Neither calculated nor measured, every value below is a machine-learned model's estimate of what the named method would find. Some random noise has been added.

At the estimated r2SCAN level, the best-site segregation energy (interface minus semiconductor interior) for S occupying one Si site at the junction of Nb3Ga and Si(111) (remark: an idealized interface) is about -2.2 eV.
In this work, the bulk-to-interface transfer energy (dopant energy at the best interface site minus that in the semiconductor) for the Ta_i defect at an interface site in the HfW2/Si(110) stack (remark: an idealized interface) at the estimated r2SCAN level is -2.2 eV.
In estimated r2SCAN, the segregation energy (energy change on moving the dopant from inside the semiconductor to its most stable interface site) associated with interstitial Cu at the junction of Ti3Cu4 (relaxed from COD 1525233) and Ge(100) (remark: an idealized interface) is about -1.3 eV.
We report the estimated r2SCAN segregation energy (best interface site versus semiconductor bulk, negative values favour pile-up) for one Zn atom in an interstitial position at the junction of Ti3Pt5 and Si(110) (remark: an idealized interface) as -2.0 eV.
Evaluating the segregation energy (final minus initial energy as the dopant leaves the semiconductor interior for the best interface site) for S on the Ge sublattice at the plane of contact between ZrVSi (relaxed from COD 9008332) and Ge(110) (remark: an idealized interface) with estimated r2SCAN gives about -3.8 eV.
Note that the estimated r2SCAN dopant segregation energy for interstitial Pt at the ZrH/Si(110) interface (remark: an idealized interface) is -2.7 eV.
The segregation energy (dopant energy at the best interface site minus that inside the semiconductor) for one N atom in an interstitial position at the plane of contact between NiB (relaxed from COD 9008947) and Ge(110) (remark: an idealized interface), according to estimated r2SCAN, is about -1.7 eV.
With exchange and correlation described by estimated r2SCAN, the interfacial dopant segregation energy for an interface between Nb (bcc) and Ge(111) containing the Si-on-Ge substitution (remark: an idealized interface) is -0.33 eV.
Estimated dopant segregation energy (positive if the dopant prefers the semiconductor interior to every interface site) for a single N interstitial sitting between the ErAu film and the Si(111) surface (remark: an idealized interface) (estimated r2SCAN): -2.1 eV.
